Task: estimate the ML-r2SCAN+rVV10 result for a neutral indium vacancy defect (Vac(In)) in indium lead selenide In4PbSe3 [I4/mmm, no. 139] (under indium-rich conditions).
Answer: E_form 0.0 eV

Task: estimate the ML-r²SCAN result for a neutral oxygen vacancy defect (Vac(O)) in lithium copper oxide LiCu3O2 [Ibam, no. 72] (under oxygen-rich conditions).
Answer: E_form 3.4 eV

Q: What does ML-r²SCAN give for a neutral zirconium vacancy defect (Vac(Zr)) in Sr4Zr2TiIrO12 [R-3m, no. 166] (under zirconium-rich conditions)?
A: The E_form is 9.9 eV.

Q: What does ML-r²SCAN give for a neutral Y vacancy in YMgNi10 [Pmmm] (Y-rich)?
A: The E_form is 4.9 eV.

Task: estimate the ML-r²SCAN result for a neutral Ga vacancy in GaGe3N5 [Pnma] (Ga-rich).
Answer: E_form 6.3 eV

Q: What does ML-r²SCAN give for a neutral indium vacancy defect (Vac(In)) in indium niobium oxide In2NbO3 [P21/c, no. 14] (under indium-rich conditions)?
A: The E_form is 0.5 eV.

Task: estimate the ML-r²SCAN result for a neutral K vacancy in K2Ni3Te3 [P-62m] (K-rich).
Answer: E_form 1.7 eV

Task: estimate the ML-r²SCAN result for a neutral Se vacancy in TaSe2 [R3m] (Se-rich).
Answer: E_form 2.8 eV